Neural-network predictions for real and hypothetical materials (not first-principles results).

According to ML-r²SCAN, a neutral vacant Pd site (VPd) in NiPdTi2 (space group #11) (Pd-rich) has a formation energy of 2.61 eV.
According to ML-r²SCAN, ThHf2S6 (space group #162) (at 300 K) has a monoisotopic lattice thermal conductivity of 4.8 W/(m K).